Estimates, from a fitted model

ML-estimated Debye temperature θ_D [K]
Ca$_2$P$_5$Ag$_6$ 230
Cu2SnTm 285
EuSn4 181
V3.2Ga0.8 432
ErSbPt 256
LiErTaBiSb 209
V$_6$YbPb$_6$ 253
Ti$_2$FeS [P6$_3$/mmc] 479